# Estimates from a network trained on simulations for known or invented materials

Calculations on glassy P2O5-doped SrO (7.5 mol% P2O5) with ML-r2SCAN+rVV10 (remark: a learned potential made the glass) yield a formation energy of -3.0 eV/atom.

With ML-r2SCAN+rVV10, we obtain for glassy SiO2-HfO2-B2O3 (47.1 mol% HfO2 and 4.7 mol% B2O3, balance SiO2) (remark: a learned potential made the glass) a formation energy of -3.2 eV/atom.

With ML-r2SCAN, we obtain for a-B37Cu30Zr28Mo5 (remark: a learned potential made the glass) a formation energy of -0.3 eV/atom.

Calculations on glassy Al2O3-B2O3-TiO2 (17.1 mol% B2O3 and 9.5 mol% TiO2, balance Al2O3) with ML-r2SCAN+rVV10 (remark: a learned potential made the glass) yield a formation energy of -3.1 eV/atom.